# Output of a DFT surrogate for real and hypothetical materials

Crystal & Space group & Functional & E_f [eV/atom] \\
\hline
CaTiCr3As5 & P-6m2 & ML-DFT (r2SCAN) & -0.7 \\
SrMoN2 & P4/nmm & ML-DFT (r2SCAN) & -0.8 \\
perovskite EuNiO₃ & Pnma & ML-r2SCAN+U & -2.1 \\
Rb₂N₂Te & C2/c & ML-r2SCAN+rVV10 & -0.7 \\
YSc₂V₂S & Immm & ML-DFT (PBEsol) & -0.5 \\
AgCu₃Hf₄O₁₂ & Im3̄ & ML-r2SCAN+U & -2.5 \\
YCuS₂O & P4̄3m & ML-hybrid DFT (HSE06) & -1.6 \\
Cu₁₀SiTe₃S₈ & P1 & ML-DFT (r2SCAN) & -0.3 \\
Ca₂CO₄ & R3̄ & ML-DFT (r2SCAN) & -2.7 \\
Ba₈VAsP₂O₂ & P1 & ML-DFT (r2SCAN) & -1.5 \\
Rb₂KMg₃H₉ & R3̄m & ML-DFT (r2SCAN) & -0.3 \\
Rb₄ZnSeS₂ & P2₁/c & ML-hybrid DFT (HSE06) & -1.1 \\